Machine-learning estimates, not calculations

Compound; Functional; Remark; Interfacial work of separation [J/m2]
I41md NbP(001) on C2/m MgV2O6(001); ML-estimated r²SCAN+rVV10; this method failed a lab check: work of separation; 2.75